Estimates, from a fitted model

Each compound, then its ML-estimated optical dielectric constant
MgTa2Pb3O9, 5.6
La4Mo4O11, 6.8
Sc6As4O15, 3.82
SbIn2Se4 (space group P4/nnc), 8.8
Li3Fe3Si2O10, 3.63
Li3RhC6B6, 8.1
Zn0.98Cr0.02S, 5.2
MnIr2O4, 6.3